At the ML-r2SCAN+rVV10 with HSE06 band edges level, 1L-WSi2N4 on a Cu(100) electrode (remark: this method failed a lab check) shows a Schottky barrier to the conduction band of 0.69 eV. According to ML-r2SCAN+rVV10 with HSE06 band edges, 1L-SnS2 on a HfSiS electrode (remark: this method failed a lab check) has a Schottky barrier to the conduction band of 0.25 eV. At the ML-r2SCAN+rVV10 with HSE06 band edges level, 1L-MoTe2 on a Zr(0001) electrode (remark: this method failed a lab check) shows a Schottky barrier to the conduction band of 0.58 eV. According to ML-r2SCAN+rVV10 with HSE06 band edges, monolayer MoSSe (S side down) on Pb(110) (remark: this method failed a lab check) has a Schottky barrier to the conduction band of 0.22 eV. According to ML-r2SCAN+rVV10 with HSE06 band edges, 1L-WSSe (Se side down) on a PtTe2 electrode (remark: this method failed a lab check) has a Schottky barrier to the conduction band of 1.04 eV. According to ML-r2SCAN+rVV10 with HSE06 band edges, 1L-PbI2 on a Pt(100) electrode (remark: this method failed a lab check) has a Schottky barrier to the conduction band of 0.93 eV. According to ML-r2SCAN+rVV10 with HSE06 band edges, 1L-GaS on an AuIn2(111) electrode (remark: this method failed a lab check) has a Schottky barrier to the conduction band of 0.60 eV. At the ML-r2SCAN+rVV10 with HSE06 band edges level, 1L-SnSe2 on a WSi2(110) electrode (remark: this method failed a lab check) shows a Schottky barrier to the conduction band of 0.11 eV. According to ML-r2SCAN+rVV10 with HSE06 band edges, 1L-SnO on a CuZn(110) electrode (remark: this method failed a lab check) has a Schottky barrier to the conduction band of 1.44 eV. At the ML-r2SCAN+rVV10 with HSE06 band edges level, monolayer TiS3 on HfSiS (remark: this method failed a lab check) shows a Schottky barrier to the conduction band of 0.30 eV. At the ML-r2SCAN+rVV10 with HSE06 band edges level, monolayer HfSe2 on Sn(101) (remark: this method failed a lab check) shows a Schottky barrier to the conduction band of 0.23 eV. According to ML-r2SCAN+rVV10 with HSE06 band edges, 1L-PbI2 on a Rh(111) electrode (remark: this method failed a lab check) has a Schottky barrier to the conduction band of 0.19 eV. According to ML-r2SCAN+rVV10 with HSE06 band edges, 1L-BiOBr on a PtTe2 electrode (remark: this method failed a lab check) has a Schottky barrier to the conduction band of -0.28 eV. According to ML-r2SCAN+rVV10 with HSE06 band edges, 1L-GaSe on an Y(0001) electrode (remark: this method failed a lab check) has a Schottky barrier to the conduction band of 1.60 eV. At the ML-r2SCAN+rVV10 with HSE06 band edges level, monolayer ZrS3 on MoSi2(110) (remark: this method failed a lab check) shows a Schottky barrier to the conduction band of 0.10 eV. At the ML-r2SCAN+rVV10 with HSE06 band edges level, 1L-PbI2 on an Os(0001) electrode (remark: this method failed a lab check) shows a Schottky barrier to the conduction band of 0.24 eV.